Ag2 Cd1 S2 Se2 Si1 (space group C2), $\mathrm{N_{Se}}$
functional: an ML model of the study of a defect (r2SCAN, against HSE06's band edges)
remark: further charges may be stable
defect formation energy (DFE) with E$_F$ at the center of the band gap, under defect-favoring growth conditions: 2.8 eV

Ac1 Ba2 F8 K1 (space group I-4m2), at 300 K
functional: ML-r2SCAN
phonon thermal conductivity of the isotopically pure crystal: 2.7 W/(m·K)

crystalline Ta$_3$ZrC$_4$ gate on ZrO$_2$, with 7 O/nm² at the interface
functional: ML-r2SCAN
remark: a learned potential made the glass; this method failed a lab check
effective work function: 3.7 eV

monolayer arsenene on Pt(111)
functional: ML-r2SCAN+rVV10
unrelaxed work of separation W$_{sep}$: 1.9 J/m^2

TaC (100)/monolayer BiOI junction
functional: ML-r2SCAN+rVV10 with HSE06 band edges
remark: this method failed a lab check
barrier height Φ$_{Bn}$: -0.6 eV

C$_{26}$H$_{38}$N$_6$S$_2$ (space group P-1)
functional: ML-r2SCAN+rVV10
estimated energy band gap: 3.1 eV

Ca1 O27 Sr26 (space group Fm-3m)
functional: ML-HSE06
estimated energy band gap: 4.8 eV

Ba2CuAgAs2 (space group P-6m2)
functional: ML-HSE06 with spin–orbit coupling
effective mass of a hole (m*$_h$): 0.18 m₀

Se1 Te1 Y1 (space group Immm)
functional: ML-r2SCAN+rVV10
formation enthalpy: -1.6 eV atom⁻¹

C (space group P6$_3$/mmc), isolated Hf solute atom
functional: ML-r2SCAN+rVV10
heat of solution ΔH$_{sol}$ from the pure element: 5.0 eV

Ba2 Cd1 Cs2 Se10 Zr1 (space group R-3)
functional: ML-r2SCAN+rVV10
modulus of rigidity (G): 12 GPa

Au1 Nb4 Ta3 (space group Pmmm)
functional: ML-r2SCAN
estimated energy band gap: 0.0 eV

Ta (110)/In$_2$O$_3$ (01−12) (corundum structure)
functional: ML-r2SCAN+rVV10 with HSE06 band edges
barrier height Φ$_{Bn}$: -0.7 eV

R-3m B6P(10-11) on Fm-3m HoS(100)
functional: ML-r2SCAN+rVV10
remark: this method failed a lab check
separation work: 2.2 J/m^2

O6 Sn1 Zr2(201) surface (space group P4$_2$/mnm)
functional: ML-r2SCAN+rVV10
IP: 7.3 eV

H22 N24 O4 (space group P-1)
functional: ML-r2SCAN+rVV10
effective mass of electrons: 16 m₀